Machine-learning estimates, not calculations

ML-estimated r2SCAN+rVV10 run on cubic Li3Sb (110) grown on cubic antiperovskite Ca3PN (110) finished: ideal work of separation (W_sep) = 0.84 J/m^2
ML-estimated r2SCAN+rVV10 run on cubic ZrRu (110) grown on chalcopyrite AgInTe2 (110) (remark: this method failed a lab check: work of separation) finished: ideal work of separation (W_sep) = 1.98 J/m^2
ML-estimated r2SCAN+rVV10 run on hexagonal Ru (10-10) grown on orthorhombic Hf3AlN (021) finished: ideal work of separation (W_sep) = 5.31 J/m^2
ML-estimated r2SCAN+rVV10 run on cubic ZnS (110) grown on perovskite GdGaO3 (110) finished: ideal work of separation (W_sep) = 0.69 J/m^2